# Neural-network predictions (not first-principles results)

- (230)-oriented Ag2ZnSiS4 surface (space group Pmn21, orthorhombic): ML-r2SCAN+rVV10 surface energy γ 0.42 J/m²
- K2Pt2P2OS7 (space group Pm, monoclinic): ML-r2SCAN+rVV10 bulk modulus 20.1 GPa
- Ra2Sm2O5 (space group Pbam, orthorhombic): ML-PBE0 static dielectric constant κ 22.2
- ZrSiTe/PtSe2 monolayer: ML-r2SCAN+rVV10 unrelaxed interfacial cleavage energy 0.27 J/m²